Crystal	Symmetry	Method	Spin-splitting parameter α of the conduction band [eV Å]
V5Be3Ti6O20	P-1	ML-r²SCAN + SOC	0.0000
P13H17NO3S3	P-1	ML-r²SCAN + SOC	0.0000
SrPbRb2F6	Fm-3m	ML-r²SCAN + SOC	0.0000
ordered Mg0.75Cd0.25Cl2	P63/mmc	ML-r²SCAN + SOC	0.0000